Estimates from a network trained on simulations.

## BaSrCaFeO6 (space group F-43m)
ML-r2SCAN+U results
plasma frequency ωp: 1.74 eV

## Cmcm Gd3NbO7(010) on P63/mmc MoTe2(0001)
ML-r2SCAN+rVV10 with HSE06 band edges results
remark: 4f levels left out
valence-band edge of Gd3NbO7 above that of MoTe2: -1.41 eV

## Pr5Sn3 (space group I4/mcm)
ML-DFT (r2SCAN) results
remark: 4f levels left out
estimated band gap Eg: 0.00 eV

## glassy Hf25.9La14.6O31.6N28
ML-DFT (r2SCAN) results
remark: a learned potential made the glass
static dielectric constant: 24.8